Within ML-r2SCAN with hybrid band edges, amorphous AlNdO3 on GaN (remark: a learned potential made the glass; this method failed a lab check; 4f levels left out) is found to have an electron barrier from GaN into AlNdO3 of 1.94 eV.

Within ML-r2SCAN with hybrid band edges, amorphous Si0.8Be0.2O1.8 on GaSb (remark: a learned potential made the glass; this method failed a lab check) is found to have an electron barrier from GaSb into Si0.8Be0.2O1.8 of 3.93 eV.

Within ML-r2SCAN with hybrid band edges, the amorphous Tm0.9Ti0.1O1.55/InAlAs2 insulator-semiconductor interface (remark: a learned potential made the glass; this method failed a lab check; 4f levels left out) is found to have an electron barrier from InAlAs2 into Tm0.9Ti0.1O1.55 of 1.72 eV.

Within ML-r2SCAN with hybrid band edges, the amorphous Ta0.7La0.3O2.2/Ge insulator-semiconductor interface (remark: a learned potential made the glass; this method failed a lab check) is found to have an electron barrier from Ge into Ta0.7La0.3O2.2 of 2.14 eV.

the amorphous BPO4/GaAs insulator-semiconductor interface was studied in ML-r2SCAN with hybrid band edges (remark: a learned potential made the glass; this method failed a lab check), where its electron barrier from GaAs into BPO4 equals 4.18 eV.

the amorphous AlGaO3/Ga2AsSb insulator-semiconductor interface was studied in ML-r2SCAN with hybrid band edges (remark: a learned potential made the glass; this method failed a lab check), where its electron barrier from Ga2AsSb into AlGaO3 equals 1.19 eV.

Within ML-r2SCAN with hybrid band edges, the amorphous Be0.6Hf0.4O1.4/single-layer MoS2 insulator-semiconductor interface (remark: a learned potential made the glass; this method failed a lab check) is found to have an electron barrier from MoS2 into Be0.6Hf0.4O1.4 of 2.95 eV.

the amorphous Nb2O5/Si insulator-semiconductor interface was studied in ML-r2SCAN with hybrid band edges (remark: a learned potential made the glass; this method failed a lab check), where its electron barrier from Si into Nb2O5 equals 0.17 eV.